Estimated by a model fitted to DFT

Ti$_3$Ge(101)/B$_6$P(01$\bar{1}$2) stack
functional: ML-r2SCAN+rVV10
remark: this method failed a lab check: work of separation
work of interfacial separation: 3.81 J m⁻²

TiIr$_3$(110)/Nb$_3$Au(110) stack
functional: ML-r2SCAN+rVV10
work of interfacial separation: 6.51 J m⁻²

WN(0001)/Ca$_3$BiN(110) stack
functional: ML-r2SCAN+rVV10
remark: this method failed a lab check: work of separation
work of interfacial separation: 2.48 J m⁻²

BaF$_2$(111)/BiOF(001) stack
functional: ML-r2SCAN+rVV10
work of interfacial separation: 0.56 J m⁻²

Si(110)/NaCl(100) stack
functional: ML-r2SCAN+rVV10
work of interfacial separation: 0.19 J m⁻²

SrPd$_5$(0001)/YFeO$_3$(110) stack
functional: ML-r2SCAN+rVV10
remark: this method failed a lab check: work of separation
work of interfacial separation: 1.79 J m⁻²

RbI(110)/BaBiO$_3$(111) stack
functional: ML-r2SCAN+rVV10
work of interfacial separation: 0.32 J m⁻²

TiB(101) covered by Al(111)
functional: ML-r2SCAN+rVV10
remark: this method has passed no lab check, and failed one on pairs that react
work of separation (WoS): 3.02 J m⁻²

LiPd(10$\bar{1}$0)/hexagonal MoS$_2$(0001) stack
functional: ML-r2SCAN+rVV10
remark: this method failed a lab check: work of separation
work of interfacial separation: 1.39 J m⁻²

MgGa$_2$O$_4$(001) covered by Sr(001)
functional: ML-r2SCAN+rVV10
remark: this method failed a lab check: a work of adhesion's change between two substrates
work of separation (WoS): 1.18 J m⁻²

P4/mmm NbRu(111) on Cmcm ScSi(111)
functional: ML-r2SCAN+rVV10
work of interfacial separation: 3.46 J m⁻²

CaTe(100)/RbF(100) stack
functional: ML-r2SCAN+rVV10
work of interfacial separation: 0.37 J m⁻²

BaAgSb(0001)/ZnSnF$_6$(01$\bar{1}$2) stack
functional: ML-r2SCAN+rVV10
work of interfacial separation: 0.78 J m⁻²

Ta$_2$C(01$\bar{1}$2) covered by Ir(111)
functional: ML-r2SCAN+rVV10
remark: this method has passed no lab check, and failed one on pairs that react
work of separation (WoS): 4.77 J m⁻²

Cd(0001) on TaN(10−11) (ε-TaN structure)
functional: ML-r2SCAN+rVV10
remark: this method has passed no lab check, and failed one on pairs that react
work of separation (WoS): 1.6 J m⁻²

Zr(0001) on HfN(110) (rock salt structure)
functional: ML-r2SCAN+rVV10
remark: this method has passed no lab check, and failed one on pairs that react
work of separation (WoS): 4.1 J m⁻²